CLa₃N₃ [P4/mmm, no. 123], (1 0 0) face / ML-DFT-PBEsol / WF: 2.16 eV
Cu₂Ga₆Mg₅Zn₂ [R3̄m, no. 166] / ML-DFT-r2SCAN / ħω_p: 5.76 eV
Cl₆CsInMg [P312, no. 149] / ML-r2SCAN+rVV10 / average electron effective mass: 0.93 m_0
double perovskite Ca₂MnO₆W, (1 0 1̄) face, from the bulk band edges / ML-DFT-HSE06 / ionization potential (IP): 6.06 eV